Surrogate-model predictions

crystal  symmetry  system  theory  result
wurtzite GaN  -  Sc_Ga substitutional defect in the first coordination shell of Zr on the Ga sublattice  ML-predicted HSE06  binding energy (positive if they attract) (Sc_Ga(0) + Zr_Ga(+1) → Sc_Ga–Zr_Ga(+1)) 0.09 eV
zinc-blende BN  -  Y_B-C_i pair  ML-HSE06  reaction energy gain for Y_B(0) + C_i(-1) → Y_B–C_i(-1) 1.34 eV
HfO2  Pca21  Lu replacing a Hf atom paired with a vacancy on the Hf site  ML-HSE06  Fermi-level-dependent binding energy at the conduction band's bottom -0.48 eV
hafnon, HfSiO4  -  nearest-neighbour configuration of a vacancy left by a missing O atom and a vacancy on the Si sublattice  ML-predicted HSE06  binding energy associated with v_O(+1) + v_Si(-4) → v_O–v_Si(-3) 3.35 eV